Compound  Theory  Remark  Conduction band discontinuity ΔE_c (positive if higher in KTaO₃) [eV]
PbSnO3/KTaO3 on AgTaO3(001)  an ML model of a dielectric-dependent hybrid+SOC  this method failed a lab check  -0.1